| Formula | Theory | ΔG$_{seg}$ at grain boundaries [eV] |
|---|---|---|
| Ag with Sb in solid solution (900 K) | ML-r2SCAN | -0.1 |